Machine-learning estimates, not calculations

At the ML-estimated r2SCAN+rVV10 level, Pt3Sn(111) on Sr-ended SrVO3(001) (cubic perovskite structure) (remark: this method has passed no lab check, and failed one on pairs that react) shows a work of separation of 1.26 J/m².
According to ML-estimated r2SCAN+rVV10, P63/mmc NiSb(0001) on P2/c YTaO4(010) (remark: this method failed a lab check: work of separation) has a work of separation of 1.56 J/m².
According to ML-estimated r2SCAN+rVV10, KN₃(112) [I4/mcm] grown on LiF(100) [Fm3̄m] has a work of separation of 0.39 J/m².
According to ML-estimated r2SCAN+rVV10, TmAu(100) [Pm3̄m] grown on Yb(100) [Fm3̄m] has a work of separation of 2.52 J/m².
At the ML-estimated r2SCAN+rVV10 level, Ti₂AlC(0001) [P6₃/mmc] grown on ZrPtGe(001) [Pnma] shows a work of separation of 4.48 J/m².
According to ML-estimated r2SCAN+rVV10, Fm-3m Au(111) on Fm-3m HfC(100) has a work of separation of 1.8 J/m².
According to ML-estimated r2SCAN+rVV10, Cr(110) bonded to K-ended KMgF₃(001) (remark: this method failed a lab check: a work of adhesion's change between two substrates) has a work of separation of 0.27 J/m².
According to ML-estimated r2SCAN+rVV10, PtAl(111) [P2₁3] grown on Nd₂O₂Se(0001) [P3̄m1] (remark: this method failed a lab check: work of separation) has a work of separation of 1.77 J/m².
According to ML-estimated r2SCAN+rVV10, Fm-3m Cu(111) on Im-3m Na(111) has a work of separation of 1.29 J/m².
According to ML-estimated r2SCAN+rVV10, NbSe₂(0001) [P6₃/mmc] grown on Na₂Te(111) [Fm3̄m] (remark: this method failed a lab check: work of separation) has a work of separation of 0.37 J/m².
At the ML-estimated r2SCAN+rVV10 level, Rh(111) bonded to Al₂SiO₅(001) (remark: this method failed a lab check: a work of adhesion's change between two substrates) shows a work of separation of 1.05 J/m².
According to ML-estimated r2SCAN+rVV10, NbIr₃(111) [Pm3̄m] grown on YPt₂(111) [Fd3̄m] has a work of separation of 4.42 J/m².